All results below come from a machine-learned surrogate that estimates what the named method would give; none is a calculation or measurement. Some random noise has been added.

When the Ta interstitial next to one N atom in place of a host O atom in θ-Al2O3 is treated with ML-predicted HSE06, the pair stabilization energy (energy saved by combining two neutral defects into a neutral complex) is about 5.80 eV.
We consider a single B interstitial and C at a site normally held by In in adjacent positions in the In2O3 lattice, for which the ML-predicted HSE06 complex binding energy (sum of the two neutral formation energies minus that of the neutral pair) is 2.1 eV.
In ML-predicted r2SCAN+rVV10, the interfacial work of separation (both surfaces relaxed, impurity retained by the one that binds it more strongly) associated with Au(111) on Si-ended La2SiO5(010) (X1 oxyorthosilicate structure) with 1.0e15 atoms/cm² of Zr between them (remark: this method failed a lab check: a work of adhesion's change between two substrates) is about 1.6 J/m².
For the defect formed when a vacancy on the Sr sublattice captures the Mn_i defect in tetragonal SrTiO3, the binding energy (separated minus paired, all defects neutral) at the ML-predicted HSE06 level of theory is about 5.7 eV.
For the segregation energy (minimum dopant energy over interface sites minus its energy within the semiconductor) for interstitial Co where VGe2 meets SiGe(001) (remark: an idealized interface), the ML-predicted r2SCAN value is -2.37 eV.
The table lists the ML-predicted r2SCAN+rVV10 interfacial work of separation for Ir(111) on Pt-ended PtCoO2(0001) (delafossite structure) with an amount of H equivalent to 0.57 ML where the two meet (remark: this method has passed no lab check, and failed one on pairs that react) as about 3.4 J/m2.
The value we adopt for the ML-predicted HSE06 interstitial trapping energy of the complex formed when the Mo_i defect joins a dopant-vacancy complex of composition Bi2V in germanium (remark: all defects neutral) is about 1.81 eV.
For Pd-ended delafossite-type PdCoO2(0001) covered first with Cl at an areal density of 10.9 nm^-2 and then with Pd(001) (remark: not checked against measurements), the ML-predicted r2SCAN relaxed interfacial work of separation is 1.6 J/m².
Here the relaxed work of separation (cost per unit area of detaching the film, with the impurity on the more favourable face) for W(110) in contact with TaN(110) (rock salt structure) across an interface containing 2.4e14 S atoms per square centimetre (remark: not checked against measurements) is given by ML-predicted r2SCAN as 2.1 J/m2.
Checked the ML-predicted HSE06 binding energy (separated minus paired, all defects neutral) for a complex of the V_O defect and Bi substituting for O at nearest-neighbour separation in fluorite CeO2 and got 1.9 eV.
Question: For a single As atom replacing Si in the interfacial region of NiGa/SiGe(001) (remark: an idealized interface), what is the minimum segregation energy (interface minus semiconductor interior, at the most favourable site) in ML-predicted r2SCAN? Answer: about -0.8 eV.
In this work, the energy of segregation (dopant at the optimal interface site minus dopant in the semiconductor) for an interstitial Al atom at the interface of SiGe(001) with an overlayer of Ti2Pd3 (remark: an idealized interface) at the ML-predicted r2SCAN level is -2.72 eV.
According to ML-predicted HSE06, the binding energy (cost of moving the two defects far apart, all species neutral) for a complex of a single Be atom replacing Ge and the Mo_i defect at nearest-neighbour separation in Ge equals 1.91 eV.
[ML-predicted r2SCAN] The work of adhesion (energy per area to part the interface into relaxed surfaces, leaving the impurity where the energy is lower) for the interface between TiN(001) and N-ended TaN(10-12) (tungsten carbide structure) containing S at 0.10 monolayer coverage (remark: not checked against measurements) is 0.62 J/m2.
